Machine-learning estimates, not calculations

When a pair made of a missing Al atom and interstitial Na (v_Al–Na_i) in wurtzite AlN is calculated with ML-estimated HSE06 hybrid DFT (remark: shallow levels aren't counted), the (1-/2-) thermodynamic transition level above the valence band edge is 2.19 eV. We ran surrogate HSE06 hybrid DFT on a pair made of Ga-site Re and interstitial Ni (Re_Ga–Ni_i) in wurtzite GaN [No. 186] (remark: shallow levels aren't counted) and found that its (3+/2+) thermodynamic transition level above the valence band edge is 0.59 eV. When a pair made of antisite N on the B sublattice and B-site Ta (N_B–Ta_B) in h-BN is calculated with ML-HSE06 hybrid DFT, the binding energy (neutral pair from neutral constituents, isolated defects minus complex) is 1.83 eV. We ran surrogate HSE06 hybrid DFT on K on Al's site next to Ti on Al's site in θ-Al2O3 [C2/m] and found that its binding energy ((K_Al-Ti_Al) (q = -2) from K_Al (q = -2) + Ti_Al (q = 0), isolated defects minus complex) is 0.21 eV. We ran ML-HSE06 hybrid DFT on K on In's site next to interstitial Be in bixbyite In2O3 [Ia-3] (remark: shallow levels aren't counted) and found that its (1+/0) thermodynamic transition level above the valence band edge is 0.39 eV. When a pair made of Ga-site Li and interstitial C (Li_Ga–C_i) in beta-Ga2O3 [No. 12] is calculated with ML-HSE06 hybrid DFT, the binding energy ((Li_Ga-C_i) (q = -1) from Li_Ga (q = -2) + C_i (q = +1), isolated defects minus complex) is 1.6 eV. When a pair made of Al-site Sr and Al-site Sr (Sr_Al–Sr_Al) in zinc blende AlAs is calculated with ML-predicted HSE06 hybrid DFT, the binding energy (neutral pair from neutral constituents, isolated defects minus complex) is 0.4 eV. When Cd diffusing interstitially in diamond-cubic Si [No. 227] (q=0) is calculated with surrogate HSE06 hybrid DFT, the migration barrier is 0.94 eV. When a pair made of interstitial F and interstitial Mn (F_i–Mn_i) in diamond-cubic Ge [No. 227] is calculated with ML-HSE06 hybrid DFT, the binding energy ((F_i-Mn_i) (q = 0) from F_i (q = -1) + Mn_i (q = +1), isolated defects minus complex) is 0.76 eV. We ran ML-predicted HSE06 hybrid DFT on a vacancy of Sb next to interstitial Cu in zinc-blende GaSb [F-43m] (remark: shallow levels aren't counted) and found that its (2+/0) thermodynamic transition level above the valence band edge is 0.18 eV. We ran ML-r2SCAN meta-GGA on Ti migration by the interstitial mechanism in WSe2 [P63/mmc] (bulk 2H, charge +2) and found that its migration barrier is 1.5 eV. We ran estimated HSE06 hybrid DFT on a pair made of La-site In and a missing Al atom (In_La–v_Al) in rhombohedral AlLaO3 [No. 167] and found that its binding energy ((In_La-v_Al) (q = -3) from In_La (q = 0) + v_Al (q = -3), isolated defects minus complex) is 0.23 eV. We ran ML-HSE06 hybrid DFT on a pair made of Hf-site Be and Hf-site Ge (Be_Hf–Ge_Hf) in hafnon (HfSiO4) (remark: shallow levels aren't counted) and found that its (1+/0) thermodynamic transition level above the valence band edge is 0.58 eV. When a pair made of Hf-site P and Hf-site Sn (P_Hf–Sn_Hf) in monoclinic HfO2 [No. 14] is calculated with estimated HSE06 hybrid DFT (remark: shallow levels aren't counted), the (3-/5-) thermodynamic transition level above the valence band edge is 5.42 eV. When a pair made of Hf-site La and Hf-site Na (La_Hf–Na_Hf) in ordered Hf0.5Zr0.5O2 [No. 7] (ordered mixed crystal) is calculated with surrogate HSE06 hybrid DFT, the binding energy ((La_Hf-Na_Hf) (q = -1) from La_Hf (q = -1) + Na_Hf (q = 0), isolated defects minus complex) is 0.52 eV. We ran surrogate HSE06 hybrid DFT on a pair made of interstitial F and interstitial Li (F_i–Li_i) in 4H-SiC (remark: shallow levels aren't counted) and found that its (2+/0) thermodynamic transition level above the valence band edge is 0.56 eV. When Hf on Zn's site next to Zr on In's site in InGaZnO4 [P2/m] (an ordered alloy) is calculated with ML-predicted HSE06 hybrid DFT, the binding energy (neutral pair from neutral constituents, isolated defects minus complex) is -0.33 eV. When a pair made of Zn-site Fe and O-site N (Fe_Zn–N_O) in zincite (ZnO) is calculated with estimated HSE06 hybrid DFT, the binding energy (neutral pair from neutral constituents, isolated defects minus complex) is 1.52 eV. We ran ML-HSE06 hybrid DFT on a pair made of Si-site Be and a missing O atom (Be_Si–v_O) in Si2N2O [No. 36] and found that its binding energy ((Be_Si-v_O) (q = 0) from Be_Si (q = -1) + v_O (q = +1), isolated defects minus complex) is 4.23 eV. We ran surrogate HSE06 hybrid DFT on a pair made of Zn-site Ge and interstitial H (Ge_Zn–H_i) in sphalerite ZnTe and found that its binding energy ((Ge_Zn-H_i) (q = +3) from Ge_Zn (q = +2) + H_i (q = +1), isolated defects minus complex) is -0.63 eV. When a pair made of Ge-site C and Ge-site C (C_Ge–C_Ge) in alpha-quartz GeO2 is calculated with ML-HSE06 hybrid DFT, the binding energy (neutral pair from neutral constituents, isolated defects minus complex) is -0.02 eV. We ran surrogate HSE06 hybrid DFT on N on O's site next to Se on O's site in monoclinic ZrO2 [P21/c] (remark: shallow levels aren't counted) and found that its (4+/3+) thermodynamic transition level below the conduction band edge is 3.88 eV. When interstitial K next to interstitial Li in α-quartz SiO2 [P3221] is calculated with ML-HSE06 hybrid DFT, the binding energy ((K_i-Li_i) (q = +2) from K_i (q = +1) + Li_i (q = +1), isolated defects minus complex) is -1.02 eV. We ran ML-HSE06 hybrid DFT on a pair made of Zr-site Fe and interstitial F (Fe_Zr–F_i) in zircon (ZrSiO4) (remark: shallow levels aren't counted) and found that its (0/1-) thermodynamic transition level above the valence band edge is 1.45 eV. We ran surrogate HSE06 hybrid DFT on Si on C's site next to interstitial Fe in C [Fd-3m] and found that its binding energy (neutral pair from neutral constituents, isolated defects minus complex) is 0.38 eV. We ran ML-predicted HSE06 hybrid DFT on a pair made of Ga-site Ag and Ga-site Y (Ag_Ga–Y_Ga) in zinc blende GaAs [No. 216] and found that its binding energy (Fermi energy at the conduction band edge, isolated defects minus complex) is 0.02 eV. We ran surrogate HSE06 hybrid DFT on In on Sc's site next to P on Sc's site in cubic Sc2O3 [Ia-3] and found that its binding energy (Fermi energy at the conduction band edge, isolated defects minus complex) is -0.12 eV.